Estimates, from a fitted model

# ML-estimated volume per atom [Å³]; ML-estimated Debye temperature [K]; ML-estimated enthalpy of formation ΔH_f [eV/at.]; ML-estimated bulk modulus B [GPa]; ML-estimated thermal conductivity [W/(m K)]
Ba₉BSb₃N₄ | 30.5 168 -0.97 32.3 1.08
O₇BrF₅ (space group Cmce) | 14.49 191 -0.41 9.4 1.37
O₆Li₄Br₅Mo₂S₄ | 21.7 188 -1.43 14.9 1.56
Re₂SbC₆I₇O₆ | 27.2 128 -0.49 10.8 1.65
CsInO₂ (space group Fd3̄m) | 19.39 255 -1.78 76 2.71
La3In2Br2 | 30.8 198 -1.27 47.5 3.70
Tb₂(Zn₂Si)₃ | 17.53 385 -0.43 86 11.1
Sc₃SnO | 17.50 387 -1.72 107 9.0